Calculated results with some random noise added

approximate HSE06 predicts that Sc on Hf's site next to a vacancy of O in monoclinic HfO2 (space group P21/c) has a transition level above valence band (-1/-2) of 6.02 eV.